Ca3Sc2Ge5 (I41md), (110) surface by ML-r2SCAN → work function Φ 3.58 eV